crystal & functional & remark & estimated E_g (Tauc) [eV] \\
\hline
amorphous Si0.82Ga0.18O0.59N0.88 & ML-r2SCAN with HSE06's shift & a learned potential made the glass; this method failed a lab check & 4.46 \\
amorphous Ta54Cu19Ti18Si9 oxide & ML-r2SCAN with HSE06's shift & a learned potential made the glass; this method failed a lab check & 4.27 \\
amorphous B2O3–BaO–SiO2 (52.7 mol% B2O3, 27.5 mol% BaO, 19.8 mol% SiO2) & ML-r2SCAN with HSE06's shift & a learned potential made the glass; this method failed a lab check & 6.85 \\
amorphous B56Ca39Ni5 oxide & ML-r2SCAN with HSE06's shift & a learned potential made the glass; this method failed a lab check & 5.50 \\
amorphous Al58Mg16Si16Ge10 oxide & ML-r2SCAN with HSE06's shift & a learned potential made the glass; this method failed a lab check & 5.08 \\
amorphous Si0.7B0.13Al0.12Mg0.05O1.64N0.12 & ML-r2SCAN with HSE06's shift & a learned potential made the glass; this method failed a lab check & 6.61 \\
amorphous Y0.47Hf0.35Al0.18O0.25N0.95 & ML-r2SCAN with HSE06's shift & a learned potential made the glass; this method failed a lab check & 3.02 \\
amorphous Ni92Al8 oxynitride with 8% N & ML-r2SCAN with HSE06's shift & a learned potential made the glass; this method failed a lab check & 3.68 \\